ML-DFT-r2SCAN gives Y3ScO6 (R-3) an isotope-pure κph at room temperature, averaged over directions (BTE, r2SCAN) of 12.4 W/m-K.
ML-r²SCAN+rVV10 gives Ca7MgBi3I7 (P63/mmc) (temp. 300 K) an isotopically pure lattice thermal conductivity of 0.86 W/m-K.